Surrogate-model predictions

Task: estimate the ML-estimated r2SCAN+rVV10 result for AlB2-type yttrium disilicide (112̄0) grown on rhombohedral LiRhO₂(101̄4) (remark: this method failed a lab check: work of separation).
Answer: work of separation 2.17 J/m²

Task: estimate the ML-estimated r2SCAN+rVV10 result for cubic boron arsenide (100) grown on tetragonal gold(I) iodide (001).
Answer: work of separation 0.34 J/m²

Task: estimate the ML-estimated r2SCAN+rVV10 result for P42/mnm MoO2(101) on P-3m1 Ag2F(10-10).
Answer: work of separation 1.65 J/m²

Q: What does ML-estimated r2SCAN+rVV10 give for P42/mnm TaO2(100) on P-6m2 LiPd(10-10)?
A: The work of separation is 1.17 J/m².

Q: What does ML-estimated r2SCAN+rVV10 give for I4/mcm CuAl2(110) on P4/nmm PaAs2(001)?
A: The work of separation is 1.43 J/m².

Task: estimate the ML-estimated r2SCAN+rVV10 result for orthorhombic YGe₃(010) grown on rock-salt potassium iodide (100) (remark: this method failed a lab check: work of separation).
Answer: work of separation 0.38 J/m²

Q: What does ML-estimated r2SCAN+rVV10 give for tetragonal tantalum arsenide (101) grown on orthorhombic scandium monosilicide (001)?
A: The work of separation is 2.18 J/m².

Q: What does ML-estimated r2SCAN+rVV10 give for antifluorite lithium oxide (111) grown on trigonal magnesium chloride (0001)?
A: The work of separation is 0.23 J/m².